Machine-learning estimates for known or invented materials:

| Formula | Symmetry | System | Functional | Remark | Result |
|---|---|---|---|---|---|
| tetragonal HfO2(001) on MgTiO3(0001) | - | - | ML-r2SCAN+rVV10 with HSE06 band edges | - | valence offset (film less substrate) -1.06 eV |
| orthorhombic AsBiCa2O6 | Cmc21 | antisite Bi on the Ca sublattice | ML-r2SCAN with HSE06 band edges | further charges may be stable | transition level above valence band (0/-1) 3.37 eV |
| MgS0.3125Te0.6875–MgS0.25Se0.5625Te0.1875 heterointerface, pseudomorphic on GaSb(001) | - | - | ML-HSE06 + spin-orbit coupling | this method failed a lab check | hole barrier from the first layer into the second 0.53 eV |
| cubic Ba3La4O12 | Im-3m | neutral vacant O site, O-rich | ML-r²SCAN | - | defect formation energy -0.33 eV |
| Sr0.5Pb0.5ZrO3–KTa0.75Nb0.25O3 heterointerface, pseudomorphic on Ba0.5Sr0.5ZrO3(001) | - | - | an ML model of a dielectric-dependent hybrid + spin-orbit coupling | this method failed a lab check | hole barrier from the first layer into the second 0.56 eV |
| orthorhombic Ta2ZnZr | Pmma | - | ML-r²SCAN | - | estimated band gap 0.00 eV |
| monoclinic LiMg3P7Y2 | P21/c | - | ML-r2SCAN+rVV10 | - | estimated band gap 0.66 eV |
| cubic K2MoO4 | Fd-3m | - | ML-HSE06 | - | electronic permittivity 2.60 |
| amorphous La0.97Y0.03Ox | - | - | ML-r2SCAN+rVV10 | a learned potential made the glass | formation energy -3.65 eV/atom |
| orthorhombic F8Sr2Zr | Pnma | - | ML-r²SCAN | without LO-TO splitting | top optical phonon 547 cm⁻¹ |
| amorphous Ta42S41Y17 oxynitride with 40% N | - | - | ML-r²SCAN | a learned potential made the glass | formation energy -2.02 eV/atom |
| c-BN(110) contacted by NiSi | - | - | ML-r2SCAN with HSE06 band edges | this method failed a lab check | electron barrier 2.81 eV |
| Mg2CdHgTe4 | I-42m | at 300 K | ML-r²SCAN | - | isotopically pure lattice thermal conductivity 1.83 W/(m K) |
| Li2ScClO6 | R3 | O vacancy | ML-HSE06 | further charges may be stable | transition level above valence band (+1/0) 1.65 eV |
| rhombohedral C2GaNb2SiY4 | R3m | - | ML-r²SCAN | - | resistivity at 300 K 90 μΩ cm |
| monoclinic AgNaNi2O8P2 | P21/m | (20-1) slab | ML-RPBE | - | adsorption energy of N by RPBE 2.73 eV |